ML-r2SCAN+rVV10 with HSE06 band edges gives thallium(0001) on a sodium chloride (100) substrate, lattice match 3 (remark: this method failed a lab check) a Schottky barrier to the conduction band of 2.45 eV.